V2CsAsO8 (space group No. 147) by ML-r2SCAN shifted to the HSE06 gap => energy at which direct absorption first reaches 1 per micrometre 4.5 eV
Ga5Cr7O17 (space group Cmcm) by ML-r2SCAN+U shifted to the HSE06 gap => energy at which direct absorption first reaches 1 per micrometre 3.2 eV
Y2O6S (space group No. 15) by ML-r2SCAN+rVV10 shifted to the HSE06 gap => energy at which direct absorption first reaches 1 per micrometre 7.2 eV
LaBi3S6 (space group No. 36) by ML-r2SCAN shifted to the HSE06 gap+SOC => energy at which direct absorption first reaches 1 per micrometre 1.5 eV
CuSO4 (space group No. 2) by ML-r2SCAN shifted to the HSE06 gap => energy at which direct absorption first reaches 1 per micrometre 3.9 eV
Ga4MnZnSe8 (space group No. 5) by ML-r2SCAN+rVV10 shifted to the HSE06 gap => energy at which direct absorption first reaches 1 per micrometre 2.6 eV
SnLi2Te3 (space group No. 36) by ML-r2SCAN+rVV10 shifted to the HSE06 gap => energy at which direct absorption first reaches 1 per micrometre 1.8 eV
UCoMnO6 (space group No. 6) by ML-r2SCAN+U shifted to the HSE06 gap => energy at which direct absorption first reaches 1 per micrometre 2.5 eV
YPS4 (space group P-1) by ML-r2SCAN+rVV10 shifted to the HSE06 gap => energy at which direct absorption first reaches 1 per micrometre 3.3 eV
Si15H12Ga2O4S (space group No. 2) by ML-r2SCAN+rVV10 shifted to the HSE06 gap => energy at which direct absorption first reaches 1 per micrometre 2.8 eV
ReAs4 (space group No. 61) by ML-r2SCAN shifted to the HSE06 gap => energy at which direct absorption first reaches 1 per micrometre 1.2 eV
CaAg2SnBr6 (space group R-3) by ML-r2SCAN shifted to the HSE06 gap+SOC => energy at which direct absorption first reaches 1 per micrometre 3.5 eV
SnPO5H (space group No. 2) by ML-r2SCAN shifted to the HSE06 gap => energy at which direct absorption first reaches 1 per micrometre 5.9 eV
AuSbO4 (space group No. 9) by ML-r2SCAN+rVV10 shifted to the HSE06 gap => energy at which direct absorption first reaches 1 per micrometre 2.8 eV
SnK4O4 (space group No. 15) by ML-r2SCAN shifted to the HSE06 gap => energy at which direct absorption first reaches 1 per micrometre 4.0 eV
C18H12N6O4Zn (space group C2) by ML-r2SCAN+rVV10 shifted to the HSE06 gap => energy at which direct absorption first reaches 1 per micrometre 4.4 eV
CuNa4F6 (space group No. 128) by ML-r2SCAN shifted to the HSE06 gap => energy at which direct absorption first reaches 1 per micrometre 5.0 eV
YCuLiF6 (space group No. 12) by ML-r2SCAN shifted to the HSE06 gap => energy at which direct absorption first reaches 1 per micrometre 5.2 eV
AlAuS2 (space group No. 67) by ML-r2SCAN+rVV10 shifted to the HSE06 gap => energy at which direct absorption first reaches 1 per micrometre 3.0 eV
AgKI2 (space group No. 166) by ML-r2SCAN+rVV10 shifted to the HSE06 gap => energy at which direct absorption first reaches 1 per micrometre 4.1 eV
Zn2CaF6 (space group No. 136) by ML-r2SCAN shifted to the HSE06 gap => energy at which direct absorption first reaches 1 per micrometre 8.0 eV
Be7ZnO8 (space group No. 115) by ML-r2SCAN shifted to the HSE06 gap => energy at which direct absorption first reaches 1 per micrometre 7.1 eV
NpScBa2O6 (space group No. 225) by ML-r2SCAN shifted to the HSE06 gap => energy at which direct absorption first reaches 1 per micrometre 3.4 eV
As2SeO2 (space group No. 14) by ML-r2SCAN+rVV10 shifted to the HSE06 gap => energy at which direct absorption first reaches 1 per micrometre 2.9 eV